# Machine-learning estimates for real and hypothetical materials

We ran ML-HSE06+SOC on the junction between In₀.₈₁₂₅Ga₀.₁₈₇₅As₀.₃₇₅P₀.₆₂₅ and InGaP (93.75% In) on a (001) InP substrate and found that its estimated E_g(In₀.₈₁₂₅Ga₀.₁₈₇₅As₀.₃₇₅P₀.₆₂₅) is 1.04 eV.
We ran ML-r2SCAN meta-GGA on MoIrSi in P3₂12, no. 153 and found that its spectral reflectance R(λ) at 450 nm is 54.5 %.
We ran ML-r2SCAN meta-GGA on Sc₃Cu₈Si in R3m, no. 160 and found that its largest atom-resolved magnetic moment is 0.204 Bohr magnetons.
We ran ML-r2SCAN meta-GGA on La₆Al₃Cu₃Si₄Au₂ in I4mm, no. 107 and found that its unscreened free-electron (Drude) plasma energy is 2.35 eV.
When C8H20AuF6N4Ta in C2/m is calculated with ML-r²SCAN+rVV10, the ΔH_f (incl. SOC) is -0.69 eV atom⁻¹.
When V5Zn2Sn2Sb5 in P21 is calculated with ML-r2SCAN meta-GGA, the ε″ (interband, 1 eV) is 25.5.
We ran ML-r²SCAN+rVV10 on AsOF₃ in I4/mmm, no. 139 (at 300 kelvin) and found that its median speed of heat-carrying phonons is 2.48 km/s.
When Na6Ti2Mn7Co3O24 in Cmcm is calculated with ML-r²SCAN+U, the saturation magnetization is 0.293 T.